* interface between Pt₃Sn(111) and MgF₂(110): ML-r2SCAN+rVV10 with HSE06 band edges barrier height Φ_Bn 3.29 eV
* Cr(110) on LaScO3(010) (orthorhombic perovskite structure): ML-r2SCAN+rVV10 with HSE06 band edges barrier height Φ_Bn 2.22 eV